Estimates for ideal, clean interfaces

formula & functional & remark & work of separation [J/m²] \\
\hline
P-6m2 LiPd(10-11) on P4/mbm Ta3B2(110) & ML-r2SCAN+rVV10 & - & 3.4 \\
P6/mmm LaCu2(10-11) on Cmc21 MoP2(111) & ML-r2SCAN+rVV10 & - & 2.6 \\
tetragonal XeF2 (101)/PbFCl-type LaSF (101) interface & ML-r2SCAN+rVV10 & - & 1.1 \\
L12-ordered CuAu3 (111)/monoclinic Nb2O5 (100) interface & ML-r2SCAN+rVV10 & this method failed a lab check: work of separation & 0.9 \\
MgCu2-type HfMo2 (110)/cubic ScNiSb (110) interface & ML-r2SCAN+rVV10 & this method failed a lab check: work of separation & 3.1 \\
cubic SrTl (110)/rhombohedral KYS2 (10-14) interface & ML-r2SCAN+rVV10 & this method failed a lab check: work of separation & 0.7 \\
rutile-type RuO2 (100)/cubic PmPo (100) interface & ML-r2SCAN+rVV10 & - & 2.7 \\
tetragonal CuAu (101)/cubic LiZn (110) interface & ML-r2SCAN+rVV10 & - & 2.8 \\
cubic Pd3Sn (111)/hexagonal Cr2AlC (0001) interface & ML-r2SCAN+rVV10 & - & 4.3 \\
rhombohedral Pt2Te3 (0001)/cubic Rb2PbCl6 (111) interface & ML-r2SCAN+rVV10 & this method failed a lab check: work of separation & 0.3 \\
face-centered cubic Pb (100)/cubic YZn (111) interface & ML-r2SCAN+rVV10 & - & 1.8 \\
Pm-3m TaIr3(110) on Pm-3m ScAl3(111) & ML-r2SCAN+rVV10 & - & 4.8 \\
P63/mmc MoTe2(0001) on I41/a NbO2(100) & ML-r2SCAN+rVV10 & - & 0.3 \\
orthorhombic BaPd (010)/Fe2P-type Pd2Si (10-10) interface & ML-r2SCAN+rVV10 & - & 1.8 \\
tetragonal CuAl2 (110)/hexagonal SrAg5 (0001) interface & ML-r2SCAN+rVV10 & - & 2.1 \\
cubic FeS2 (100)/cubic CaO (100) interface & ML-r2SCAN+rVV10 & - & 0.6 \\
α-GaGeTe (0001)/cubic LiCl (100) interface & ML-r2SCAN+rVV10 & - & 0.2 \\
Co (0001)/RhSi (001) (FeSi type) & ML-r2SCAN+rVV10 & this method has passed no lab check, and failed one on pairs that react & 3.4 \\
tetragonal Ti5Si4 (001)/cubic KZnF3 (100) interface & ML-r2SCAN+rVV10 & this method failed a lab check: work of separation & 1.9 \\
orthorhombic ScGe (001)/hexagonal WN (10-10) interface & ML-r2SCAN+rVV10 & - & 1.8 \\
rhombohedral perovskite LaCuO3 (01-12)/t-ZrO2 (100) interface & ML-r2SCAN+rVV10 & this method failed a lab check: work of separation & 1.6 \\
Fm-3m RbF(100) on P41212 SiO2(001) & ML-r2SCAN+rVV10 & - & 1.1 \\
hexagonal LaCu2 (0001)/SiO2 (100) (P43212) interface & ML-r2SCAN+rVV10 & this method failed a lab check: work of separation & 3.4 \\
trigonal BeF2 (10-11)/cubic LuNiSb (110) interface & ML-r2SCAN+rVV10 & - & 1.2 \\